Estimates for ideal, clean interfaces

film of F-43m CuCl(100) on P-3m1 CaMg2As2(0001) by surrogate r2SCAN+rVV10 → W_sep 1.05 J/m^2
film of Fm-3m CdF2(111) on I4/mmm Ca4Bi2O(001) by surrogate r2SCAN+rVV10 → W_sep 0.94 J/m^2
Pnma PdGe(011) on Fm-3m RbI(100) by surrogate r2SCAN+rVV10 (remark: this method failed a lab check: work of separation) → W_sep 0.35 J/m^2
Im-3m Li(110) on P42/mnm MoO2(101) by surrogate r2SCAN+rVV10 → W_sep 2.91 J/m^2
film of Fddd BaAu2P4(001) on I4_1/amd TiO2(112) by surrogate r2SCAN+rVV10 → W_sep 0.48 J/m^2
Cmcm YSi(010) on Pnma Co2Si(101) by surrogate r2SCAN+rVV10 → W_sep 3.42 J/m^2
film of P6_3/mmc Os(0001) on Pm-3m Cu3Au(111) by surrogate r2SCAN+rVV10 → W_sep 4.21 J/m^2
film of Fm-3m Cs2ZrCl6(111) on P6_3mc PbI2(0001) [4H polytype] by surrogate r2SCAN+rVV10 → W_sep 0.18 J/m^2